Within ML-r2SCAN+rVV10 with HSE06 band edges, P42/mnm MoO2(100) on Pbam PbZrO3(001) (remark: this method failed a lab check) is found to have an electron barrier of 1.8 eV.
The (041) face of Mg₂Rh₃Be (Cmmm, #65) was studied in ML-r2SCAN meta-GGA, where its adsorption energy of H2O by r2SCAN equals -0.7 eV.
MnTi₃Cl₈ (P3̄m1, #164) was studied in ML-r2SCAN+U+rVV10, where its hole mass equals 11 m_e.
Within ML-r2SCAN meta-GGA, Nb₂Pd₃S₈ (Pbam, #55) is found to have an electronic permittivity by r2SCAN of 12.
Within ML-r2SCAN+rVV10 with HSE06 band edges, Cd(0001) on Hf-ended SrHfO3(010) (orthorhombic perovskite structure) is found to have an electron barrier of 2.3 eV.
AlPO₄(101̄0) with a CuAl(112̄) overlayer, coincidence cell 2 was studied in ML-r2SCAN+rVV10 with HSE06 band edges (remark: this method failed a lab check), where its electron barrier equals 0.9 eV.
Within ML-r2SCAN meta-GGA, CaIrAlMo (Cmc2₁, #36) is found to have a plasma frequency of 3.0 eV.
The Oᵢ defect in BaLa₄O₇ (Pmn2₁, #31) was studied in ML-r2SCAN with HSE06 band edges (remark: further charges may be stable), where its transition level above valence band (+1/0) equals 0.6 eV.